Estimates, from a fitted model

# ML-estimated bulk modulus B [gigapascals]; ML-estimated enthalpy of formation [eV/atom]
BaBH5 = 26 -0.48
CoCeFeP = 110 -0.8
Dy2Sr3O6 = 100 -3.5
Sr2O3 = 90 -2.5
SrOsF6 = 47 -2.7
Lu3N0.882Br0.098O0.05 = 90 -1.0
Na5P2Se3S6 = 22 -0.9
MnTe1.6S0.4 = 38 -0.50
KBa5Sr2F15 = 56 -4.1
Te2Pd0.91Au0.09 = 63 -0.29
CsYTe4 = 29 -1.1
ZrCr2Te5 = 39 -0.63
Co2Re2O7 = 220 -1.5
LaRh4P12 = 160 -0.73
CeV4As12 = 110 -0.51
SmP2Rb2CO6 = 47 -2.5
Ni17Si4 = 210 -0.36
MgGa1.6Al0.4O4 = 190 -2.7
Sn(V3Te4)2 = 55 -0.48
CeTlO3 = 140 -2.5
TiBrSe = 23 -1.4
Ce4SiGe2S3O9 = 110 -2.9
Bi2SrIn2O7 = 110 -1.8
MgIrO3 = 190 -1.7
B12Ru = 240 -0.14
HfEr12 = 47 -0.07
GaO = 100 -2.0
Cr3N4 = 260 -0.52
Ir(SeO4)2 = 38 -0.67
CoGa2 = 130 -0.26
CCr2Pb = 130 0.01
IrNiBi = 130 0.03